Estimates for ideal, clean interfaces

surrogate r²SCAN+rVV10 predicts that tetragonal NbAs(001) grown on rhombohedral BaSnF6(01-12) (remark: this method failed a lab check: work of separation) has an ideal work of separation (W_sep) of 2.3 J/m2.

surrogate r²SCAN+rVV10 predicts that 1T-PdTe2(0001) grown on monoclinic Ir4Si5(100) has an ideal work of separation (W_sep) of 1.25 J/m2.

surrogate r²SCAN+rVV10 predicts that hexagonal Be(10-10) grown on cubic ThN(100) has an ideal work of separation (W_sep) of 2.94 J/m2.

surrogate r²SCAN+rVV10 predicts that tetragonal CuAu(110) grown on orthorhombic CaAg(010) has an ideal work of separation (W_sep) of 2.21 J/m2.

surrogate r²SCAN+rVV10 gives Rh(001) on Nb-ended Nb2AlC(0001) (211 MAX structure) (remark: this method has passed no lab check, and failed one on pairs that react) a separation work of 6.5 J/m2.

surrogate r²SCAN+rVV10 gives trigonal TiTe2(0001) grown on tetragonal TeO2(110) (remark: this method failed a lab check: work of separation) an ideal work of separation (W_sep) of 0.21 J/m2.

surrogate r²SCAN+rVV10 gives orthorhombic Sr2In2O5(100) grown on cubic CoCr2O4(100) an ideal work of separation (W_sep) of 3.61 J/m2.

surrogate r²SCAN+rVV10 gives cubic Mo3Ge(100) grown on orthorhombic Y4C5(010) an ideal work of separation (W_sep) of 3.4 J/m2.

surrogate r²SCAN+rVV10 predicts that hexagonal Hf5Al3N(10-10) grown on cubic LaMg(110) has an ideal work of separation (W_sep) of 2.36 J/m2.

surrogate r²SCAN+rVV10 predicts that cubic TmAu(110) grown on cubic ZnSe(110) (remark: this method failed a lab check: work of separation) has an ideal work of separation (W_sep) of 1.44 J/m2.

surrogate r²SCAN+rVV10 predicts that the AgMg(110)/ZrN(001) interface (remark: this method has passed no lab check, and failed one on pairs that react) has a separation work of 1.55 J/m2.

surrogate r²SCAN+rVV10 predicts that the Ce(001)/Ti-ended Ti3SiC2(0001) interface (remark: this method has passed no lab check, and failed one on pairs that react) has a separation work of 2.81 J/m2.

surrogate r²SCAN+rVV10 gives P6/mmm LaCu2(10-11) on P-3m1 Cs2PtC2(10-10) (remark: this method failed a lab check: work of separation) an ideal work of separation (W_sep) of 0.36 J/m2.

surrogate r²SCAN+rVV10 predicts that P63/mmc AuSn(0001) on P-3m1 TiTe2(0001) has an ideal work of separation (W_sep) of 0.89 J/m2.

surrogate r²SCAN+rVV10 predicts that the La(001)/corundum-structured Ga2O3(0001) interface (remark: this method failed a lab check: a work of adhesion's change between two substrates) has a separation work of 2.66 J/m2.

surrogate r²SCAN+rVV10 gives monoclinic Nb2Se3(10-1) grown on MAX-phase V2GaC(0001) an ideal work of separation (W_sep) of 2.52 J/m2.